| Compound | Symmetry | System | Method | Vacuum work function [eV] |
|---|---|---|---|---|
| Au-Pd-Bi compound Au2Pd3Bi | P4/mbm | (210) face | ML-r²SCAN | 4.62 |
| Li2B3Sn(02-21) slab | P-3m1 | - | ML-r²SCAN+rVV10 | 3.65 |